Surrogate-model predictions

ML-estimated r2SCAN+rVV10 predicts that the Fm$\bar{3}$m CoSi$_2$(111)/Im$\bar{3}$m Fe(110) interface has a work of separation of 4.2 J/m^2. ML-estimated r2SCAN+rVV10 gives Fd-3m YNi2(111) on Im-3m Cs(100) a work of separation of 0.8 J/m^2. ML-estimated r2SCAN+rVV10 predicts that F-43m ThNiSn(110) on Pnnm RuSb2(101) has a work of separation of 2.2 J/m^2. ML-estimated r2SCAN+rVV10 gives the Pm$\bar{3}$m PdCu$_3$(100)/Pm$\bar{3}$m TbHg(110) interface a work of separation of 3 J/m^2. ML-estimated r2SCAN+rVV10 gives the Pm$\bar{3}$m YMg(110)/P2/c YTaO$_4$(010) interface (remark: this method failed a lab check: work of separation) a work of separation of 1.2 J/m^2. ML-estimated r2SCAN+rVV10 predicts that the P6$_3$/mmc Mg(10$\bar{1}$1)/Pnma CaSnO$_3$(001) interface (remark: this method failed a lab check: work of separation) has a work of separation of 3.1 J/m^2. ML-estimated r2SCAN+rVV10 predicts that the R$\bar{3}$m PdCoO$_2$(01$\bar{1}$2)/Pm$\bar{3}$m CoGa(110) interface has a work of separation of 2.3 J/m^2. ML-estimated r2SCAN+rVV10 predicts that the P$\bar{4}$m2 CdZnTe$_2$(001) [zincblende (100)]/Fm$\bar{3}$m MgO(100) interface has a work of separation of 0.4 J/m^2. ML-estimated r2SCAN+rVV10 gives the Pnma IrSi(011)/Cmcm Zr$_3$AlN(001) interface a work of separation of 3.7 J/m^2. ML-estimated r2SCAN+rVV10 predicts that P6/mmm CoSn(0001) on Fm-3m PbTe(111) (remark: this method failed a lab check: work of separation) has a work of separation of 1.7 J/m^2. ML-estimated r2SCAN+rVV10 gives P4/mcc NbTe4(111) on P63/mmc Lu(0001) a work of separation of 2.6 J/m^2. ML-estimated r2SCAN+rVV10 gives the Fm$\bar{3}$m Pd(111)/Pnma LaAsTe(100) interface (remark: this method failed a lab check: work of separation) a work of separation of 2.2 J/m^2. ML-estimated r2SCAN+rVV10 predicts that the P6$_3$/mmc Ti$_3$Al(10$\bar{1}$0)/Fm$\bar{3}$m Co(110) interface has a work of separation of 4.7 J/m^2. ML-estimated r2SCAN+rVV10 predicts that the P6/mmm NbAu$_2$(10$\bar{1}$1)/P2$_1$/m Ir$_4$Si$_5$(001) interface has a work of separation of 3.1 J/m^2. ML-estimated r2SCAN+rVV10 predicts that the Fm$\bar{3}$m Ir$_2$P(100)/Ia$\bar{3}$ Pr$_2$O$_3$(100) interface (remark: this method failed a lab check: work of separation) has a work of separation of 2 J/m^2. ML-estimated r2SCAN+rVV10 gives the Im$\bar{3}$m Nb(111)/Fm$\bar{3}$m MgO(100) interface (remark: this method failed a lab check: work of separation) a work of separation of 1 J/m^2. ML-estimated r2SCAN+rVV10 gives the I$\bar{4}$ Ti$_3$Ge(110)/I4/m Nb$_5$Se$_4$(110) interface a work of separation of 2 J/m^2. ML-estimated r2SCAN+rVV10 gives the P$\bar{6}$2m Pt$_2$Ge(10$\bar{1}$1)/I4/mcm Zr$_2$Si(001) interface a work of separation of 4.7 J/m^2. ML-estimated r2SCAN+rVV10 predicts that the R$\bar{3}$ MgTiO$_3$(0001)/F$\bar{4}$3m AlSb(111)A interface has a work of separation of 1.2 J/m^2. ML-estimated r2SCAN+rVV10 gives the Im$\bar{3}$m Ta(110)/Fm$\bar{3}$m RbCl(110) interface (remark: this method failed a lab check: work of separation) a work of separation of 0.5 J/m^2. ML-estimated r2SCAN+rVV10 gives the P$\bar{3}$m1 Ag$_2$F(10$\bar{1}$0)/F$\bar{4}$3m ZnTe(110) interface (remark: this method failed a lab check: work of separation) a work of separation of 0.8 J/m^2. ML-estimated r2SCAN+rVV10 gives the Fm$\bar{3}$m NdTe(100)/Fm$\bar{3}$m NaF(100) interface (remark: this method failed a lab check: work of separation) a work of separation of 0.4 J/m^2. ML-estimated r2SCAN+rVV10 predicts that the Pnnm Zr$_2$Se(110)/F$\bar{4}$3m BeSe(110) interface (remark: this method failed a lab check: work of separation) has a work of separation of 1.4 J/m^2. ML-estimated r2SCAN+rVV10 predicts that the PrCuS2(001) (P21/c)/HfS2(0001) (P-3m1) interface has a work of separation of 0.3 J/m^2.